Hf2CrMn (P4/mmm)
functional: ML-r2SCAN
transport spin polarization: -9 %

Y6Zn3Cu2Pd3 (Fmm2)
functional: ML-r2SCAN
transport spin polarization: 2 %

RuRhPt2 (P4mm)
functional: ML-r2SCAN
transport spin polarization: -6 %

Zn20Ni4Ir3Pd12Rh (C2)
functional: ML-r2SCAN
transport spin polarization: 25 %

Ca4Zn3Cr3Ga3W6 (R3m)
functional: ML-r2SCAN
transport spin polarization: -7 %

Cd3Ni4Pd2 (R3m)
functional: ML-r2SCAN
transport spin polarization: 48 %

FeCuZnGa (F-43m)
functional: ML-r2SCAN
transport spin polarization: 52 %

Li3Bi3MnSe8 (R-3m)
functional: ML-r²SCAN+rVV10
transport spin polarization: 60 %

MnCoGa (I4mm)
functional: ML-r2SCAN
transport spin polarization: 94 %

Fe2Ag3Au (P4/mmm)
functional: ML-r2SCAN
transport spin polarization: 51 %

V2Mn5B4 (Fmmm)
functional: ML-r2SCAN
transport spin polarization: 3 %

Ti5Mn4Al (P4/mmm)
functional: ML-r2SCAN
transport spin polarization: -25 %